Within ML-r²SCAN+U, Tl2ZnGeS6 (No. 146) is found to have a m* of holes parallel to the (001) plane of 1.21 m0. Within ML-r²SCAN, Ca2PdIn (No. 99) is found to have a lowest-energy plasmon of 10.5 eV. Within ML-r²SCAN+rVV10, Ca6PdSe5 (No. 12) is found to have a max. phononic bandgap width of 4 cm-1. BiSnO2Br (I4mm) was studied in ML-r²SCAN, where its highest infrared intensity among the vibrational modes equals 2678 km/mol. Within ML-r²SCAN, Sc12BPt10Rh (No. 166) is found to have an abs. cross section per particle volume (small sphere in water, 700–1350 nm) of 5.85 μm²/μm³. Within ML-r²SCAN+U, TlCrHfO4 (No. 6) is found to have a Curie–Weiss θ of -37 K. Within ML-r²SCAN, YIrP (P213) is found to have a 633 nm reflectance of 49.3 %. Within ML-r²SCAN, Tl2MoO4 (C2) is found to have a longitudinal speed of sound of 2.33 km/s.